Estimates, from a fitted model

Columns: ML-estimated band gap energy [electron-volts]; ML-estimated formation enthalpy [eV/atom]; ML-estimated melting point [K]; ML-estimated linear expansion coefficient [10⁻⁶/K]; ML-estimated thermal conductivity [W/(cm K)]
Sr₂.₉₄La₀.₀₆V₂O₇, 0.83 -3.04 1903 12.5 0.0196
CaTi2SeS4, 0.68 -1.63 1367 16.2 0.0129
YCu3S3, 1.67 -1.05 1396 12.9 0.0133
P₂Pb₄S₆O₂₁, 4.59 -1.58 886 18.9 0.0110
Li₀.₂₅K₀.₇₅As, 1.01 -0.50 892 30.2 0.0100
Hg₆H₁₅NiC₆O₅, 3.05 -0.27 448 23.3 0.0112
AgBiAs₀.₀₂P₁.₉₈S₆, 1.69 -0.31 908 13.9 0.0088
CsLaTe₂, 2.63 -1.68 1495 17.6 0.0122
NdV₃Fe₂SiO₁₄, 2.02 -2.53 1453 5.4 0.0289
Mo(ClO)2, 2.82 -1.48 543 25.0 0.0212
NaCeP₁.₉Sn₀.₁Se₆ (space group P2₁/c, no. 14), 1.79 -0.95 1088 16.1 0.0091
NaGa3S5, 3.52 -1.05 1128 12.5 0.0208
Sb₁.₃₅Ga₀.₆₅Se₀.₃, 0.65 -0.26 861 10.1 0.0242
InAg₁.₇₅Sb₄.₆Bi₁.₁₅Se₁₁, 0.84 -0.28 853 17.5 0.00483
H8PdN2Cl6, 2.46 -0.63 415 29.0 0.0158
SiN0.04C0.96, 2.65 -0.34 2599 2.7 1.31